Formula  Symmetry  Case  Method  Result
orthorhombic Rh$_{7}$Zn$_{5}$Si$_{3}$  Pmma  -  ML-r²SCAN  intraband plasma frequency 3.9 eV
fcc Ag  -  isolated Au impurity  ML-r²SCAN  solution energy relative to the elemental solute -0.1 eV